bismuth stannate in Fd$\bar{3}$m was studied in ML-HSE06 with spin-orbit coupling, where its predicted band gap equals 3.57 eV.
Ba$_3$Sc$_4$O$_9$ in R3 was studied in ML-DFT-HSE06, where its electronic permittivity equals 4.02.